# Predictions of a model fitted to DFT for known or invented materials (not calculations)

Tl₃Sb₂PPb₃S₁₂ [P2₁/m] was studied in ML-r²SCAN+rVV10, where its electron effective mass equals 0.74 electron masses.
Mg₂Si₅O₁₂ [Ima2] was studied in ML-DFT-r2SCAN, where its electron effective mass equals 0.55 electron masses.
Within ML-DFT-r2SCAN, GdCo₂(SO₄)₄ [P6₃mc] is found to have an electron effective mass of 25.6 electron masses.
Within ML-r²SCAN+U, Ba3YTi2O8 [P-1] is found to have an electron effective mass of 1.65 electron masses.